Surrogate-model predictions

Crystal & System & Method & Result \\
\hline
baddeleyite-type HfO2 & Mg occupying one Hf site and substitutional Lu on the Hf site on neighbouring sites & surrogate HSE06 & binding energy (positive if they attract) (Lu_Hf(0) + Mg_Hf(+1) → Lu_Hf–Mg_Hf(+1)) 0.76 eV \\
hexagonal GaN & complex of a Mg atom occupying a Ga site and a vacant N site & ML-predicted HSE06 & binding energy of the pair in charge state 0 0.95 eV \\
bixbyite In2O3 & Be on In's site next to Sn on In's site & ML-HSE06 & binding energy for all-neutral constituents 1.89 eV \\
4H-SiC & Cr on the C sublattice next to Sc occupying one Si site & ML-estimated HSE06 & binding energy for Cr_C(+1) + Sc_Si(-1) → Cr_C–Sc_Si(0) 0.99 eV \\